crystal & symmetry & system & functional & remark & result \\
\hline
YCuW2O8 & Pnna & - & ML-r2SCAN meta-GGA & without LO-TO splitting & highest phonon wavenumber at q = 0 (without LO–TO splitting) 908 cm-1 \\
SrU2S5 & P2_1/c & bismuth replacing sulfur (Bi_S), at the defect's most favorable μ limit & ML-r2SCAN+rVV10 with HSE06 band edges & further charges may be stable & defect formation enthalpy with the Fermi energy at midgap 1.78 eV \\
Ti6VS12 & C2/m & neutral sulfur vacancy (Vac_S), S-rich & ML-r2SCAN meta-GGA & - & formation enthalpy 2.63 eV \\
(110)-oriented LaCr4Rh8 surface & I4/mmm & - & ML-r2SCAN meta-GGA & - & E_vac − EF 3.90 eV \\
MgH2 & Fm-3m & - & ML-r2SCAN meta-GGA & - & formation energy per atom -0.16 eV per atom \\
AgAlTe2 & I-42d & - & ML-r2SCAN+rVV10, quasi-harmonic to first order & - & average linear CTE at 300 K (r2SCAN) 6.6 ppm/°C \\
(001)-oriented AlSi2As surface & I-42d & - & ML-r2SCAN meta-GGA & - & E_surf 1.11 J m-2 \\
RbBa9CdIn7P14 & P-1 & (10-1) surface & an ML model of the study of adsorption in HSE06+D4 (starting from r2SCAN's structures) & - & HSE06+D4 adsorption energy of nitrogen 0.56 eV \\
ZnCu2O4 & I41/a & - & ML-HSE06 hybrid DFT & - & predicted band gap Eg 1.95 eV \\
LiMgSbO4 & Imma & - & ML-HSE06 hybrid DFT & - & predicted band gap Eg 4.60 eV \\
Ni2Si (100) (Pnma)/CdS (100) (F-43m) contact & - & - & ML-r2SCAN+rVV10 with HSE06 band edges & this method failed a lab check & barrier height ΦBn 0.54 eV \\
In0.75Ga0.25As0.1875P0.8125/GaAs0.1875P0.375Sb0.4375, pseudomorphic on Ge(110) & - & - & ML-HSE06+SOC & this method failed a lab check & CBO (GaAs0.1875P0.375Sb0.4375 relative to In0.75Ga0.25As0.1875P0.8125) 0.27 eV \\